Machine-learning estimates, not calculations

With ML-estimated hybrid DFT (HSE06), we obtain for P at the Si position complexed with Cd at the Ge position in zinc-blende SiGe (an ordered alloy) a pair binding energy for (Cd_Ge–P_Si)⁰ formed from Cd_Ge⁻ + P_Si⁺ (energy released on pairing) of 0.9 eV.
With surrogate hybrid DFT (HSE06), we obtain for a H interstitial defect complexed with Ag at the B position in hexagonal BN a pair binding energy for (Ag_B–Hᵢ)⁻ formed from Ag_B²⁻ + Hᵢ⁺ (energy released on pairing) of 4.53 eV.
Calculations on interstitial N next to interstitial Ni in rutile TiO2 (P42/mnm) with estimated hybrid DFT (HSE06) yield a pair binding energy for neutral defects (energy released on pairing) of 1.15 eV.
Calculations on a N interstitial defect complexed with a Cr interstitial defect in monoclinic HfO₂ (No. 14) with estimated hybrid DFT (HSE06) yield a pair binding energy for EF at midgap (energy released on pairing) of 1.59 eV.
Calculations on Ge on Si's site next to interstitial Cl in diamond cubic Si (Fd-3m) with ML-hybrid DFT (HSE06) yield a pair binding energy for (Ge_Si–Clᵢ)⁰ formed from Ge_Si⁰ + Clᵢ⁰ (energy released on pairing) of -0.05 eV.
Calculations on Zn on Sc's site next to interstitial Cl in cubic Sc2O3 (Ia-3) with surrogate hybrid DFT (HSE06) yield a pair binding energy for (Zn_Sc–Clᵢ)³⁺ formed from Zn_Sc⁺ + Clᵢ²⁺ (energy released on pairing) of 0.51 eV.
With ML-predicted hybrid DFT (HSE06), we obtain for a Be interstitial defect complexed with Ge at the Y position in cubic Y₂O₃ a pair binding energy for (Ge_Y–Beᵢ)⁻ formed from Ge_Y⁻ + Beᵢ⁰ (energy released on pairing) of 1.67 eV.
With ML-predicted hybrid DFT (HSE06), we obtain for Ga on O's site next to S on O's site in alpha-quartz SiO2 (P3221) a pair binding energy for (Ga_O–S_O)⁺ formed from Ga_O⁺ + S_O⁰ (energy released on pairing) of 1.3 eV.
Calculations on a C interstitial defect complexed with B at the Ti position in tetragonal SrTiO₃ with ML-predicted hybrid DFT (HSE06) yield a pair binding energy for (B_Ti–Cᵢ)⁰ formed from B_Ti⁻ + Cᵢ⁺ (energy released on pairing) of 1.46 eV.
Calculations on a vacant In site complexed with Ca at the In position in ZB InP with surrogate hybrid DFT (HSE06) yield a pair binding energy for (Ca_In–Va_In)³⁻ formed from Ca_In⁻ + Va_In²⁻ (energy released on pairing) of -0.26 eV.
With surrogate hybrid DFT (HSE06), we obtain for a N interstitial defect complexed with C at the S position in 2H-MoS₂ (No. 194) a pair binding energy for (C_S–Nᵢ)⁰ formed from C_S⁰ + Nᵢ⁰ (energy released on pairing) of 2.19 eV.
Calculations on a Na interstitial defect complexed with Al at the Si position in 4H-SiC (No. 186) with estimated hybrid DFT (HSE06) yield a pair binding energy for (Al_Si–Naᵢ)⁰ formed from Al_Si⁻ + Naᵢ⁺ (energy released on pairing) of 0.63 eV.
Calculations on Si on O's site next to Y on Ga's site in β-Ga2O3 (C2/m) with ML-estimated hybrid DFT (HSE06) yield a pair binding energy for (Si_O–Y_Ga)²⁺ formed from Si_O²⁺ + Y_Ga⁰ (energy released on pairing) of 0.16 eV.
Calculations on W on Al's site next to a vacancy of Al in rhombohedral LaAlO3 (R-3c) with estimated hybrid DFT (HSE06) yield a pair binding energy for (W_Al–Va_Al)³⁻ formed from W_Al⁰ + Va_Al³⁻ (energy released on pairing) of 0.18 eV.
With surrogate hybrid DFT (HSE06), we obtain for an O interstitial defect complexed with a vacant Ga site in α-GaN a pair binding energy for (Va_Ga–Oᵢ)⁺ formed from Va_Ga⁺ + Oᵢ⁰ (energy released on pairing) of 2.72 eV.
With surrogate hybrid DFT (HSE06), we obtain for S at the O position complexed with B at the Cu position in Cu₂O (No. 224) a pair binding energy for (B_Cu–S_O)⁰ formed from B_Cu⁰ + S_O⁰ (energy released on pairing) of 0.5 eV.
With estimated hybrid DFT (HSE06), we obtain for a H interstitial defect complexed with Te at the As position in CuAu-type InGaAs₂ (an ordered alloy) a pair binding energy for EF at midgap (energy released on pairing) of -0.37 eV.
With ML-predicted hybrid DFT (HSE06), we obtain for a Co interstitial defect complexed with a substitutional B impurity in diamond (C) a pair binding energy for (B_C–Coᵢ)⁻ formed from B_C⁻ + Coᵢ⁰ (energy released on pairing) of 0.29 eV.
With estimated hybrid DFT (HSE06), we obtain for Li at the Hf position complexed with La at the Hf position in HfZrO₄ (No. 7) (an ordered alloy) a pair binding energy for EF at the CBM (energy released on pairing) of -0.19 eV.
With ML-estimated hybrid DFT (HSE06), we obtain for Lu at the Ca position complexed with Li at the Ca position in CaF₂ (No. 225) a pair binding energy for EF at midgap (energy released on pairing) of 0.58 eV.
With ML-estimated hybrid DFT (HSE06), we obtain for a Be interstitial defect complexed with Ti at the Ce position in ceria (CeO₂) (No. 225) a pair binding energy for (Ti_Ce–Beᵢ)³⁺ formed from Ti_Ce⁺ + Beᵢ²⁺ (energy released on pairing) of 0.54 eV.
With estimated hybrid DFT (HSE06), we obtain for Zr at the W position complexed with Li at the W position in 2H-WSe₂ a pair binding energy for (Li_W–Zr_W)⁻ formed from Li_W⁰ + Zr_W⁻ (energy released on pairing) of 1.15 eV.
Calculations on Hf at the In position complexed with Ba at the In position in bixbyite In₂O₃ (No. 206) with estimated hybrid DFT (HSE06) yield a pair binding energy for (Ba_In–Hf_In)⁺ formed from Ba_In⁰ + Hf_In⁺ (energy released on pairing) of 0.29 eV.
Calculations on a substitutional Te impurity complexed with a substitutional As impurity in diamond-cubic Ge (No. 227) with estimated hybrid DFT (HSE06) yield a pair binding energy for (As_Ge–Te_Ge)²⁺ formed from As_Ge⁺ + Te_Ge²⁺ + e⁻ (energy released on pairing) of -0.25 eV.